Machine-learning estimates, not calculations

At the ML-DFT-HSE06 level, a pair made of Se incorporated on the C sublattice and Ru incorporated on the Si sublattice in 4H-SiC (space group P63mc) shows a binding energy (positive if they attract) (Ru_Si(+1) + Se_C(+2) → Ru_Si–Se_C(+3)) of -0.43 eV.